crystal, symmetry, system, method, remark, result
ZrRhSb, F-43m, "interstitial Cu, in the growth that favours it most", ML-r2SCAN with HSE06 band edges, further charges may be stable, formation energy ΔE_f with the Fermi level at the center of the bandgap 1.7 eV
amorphous (SiO2)0.895(Y2O3)0.077(Al2O3)0.028, -, -, an ML model of a learned potential, -, mass density (ρ) 2.6 g/cm3
Hf (hafnium), P6_3/mmc, Rh in dilute solid solution, ML-DFT (r2SCAN), -, enthalpy of solution from the pure element -0.2 eV
NiIr2Ru2Rh, P2_1/m, -, ML-DFT (r2SCAN), -, predicted E_gap 0.0 eV
amorphous Ti0.6Sr0.4O1.6 on monolayer WS2, -, -, ML-r2SCAN with hybrid band edges, a learned potential made the glass; this method failed a lab check, electron barrier height 2.2 eV
Dy3BiO3, C2/m, -, ML-r2SCAN+rVV10, -, conduction-band effective mass 2.1 m_0
Ag2HgSnTe3S, Cm, H_{i}, ML-hybrid DFT (HSE06), further charges may be stable, (1+/0) donor level above the valence band 0.5 eV
Ru with Li in solid solution (600 K), -, -, ML-DFT (r2SCAN), -, free energy of grain boundary segregation -0.5 eV
BP(001)–Na interface, -, -, ML-DFT (r2SCAN), -, interface energy per unit area 0.2 J m-2
Si12H8MnCl2O4, C2/c, -, ML-r2SCAN+rVV10, -, predicted E_gap 2.1 eV
V3FePt12 (001), P4/mmm, -, ML-DFT (r2SCAN), -, WF 4.9 eV
Cs2P2S6, Immm, S_{P}, ML-r2SCAN+rVV10 with HSE06 band edges, further charges may be stable, (1+/0) donor level above the valence band 1.1 eV
BaPt3Ga5 (010), Cmcm, -, ML-DFT (r2SCAN), -, WF 3.6 eV
PbMoO6, P2_1/c, -, ML-r2SCAN+U, without LO-TO splitting, highest-frequency Γ mode without LO–TO splitting 1079 cm⁻¹
amorphous Y0.9Nd0.1O1.5 on 4H-SiC, -, -, ML-r2SCAN with hybrid band edges, a learned potential made the glass; this method failed a lab check; 4f levels left out, electron barrier height -0.2 eV
amorphous Ta33S67, -, -, ML-r2SCAN+rVV10, a learned potential made the glass, formation energy -1.0 eV/atom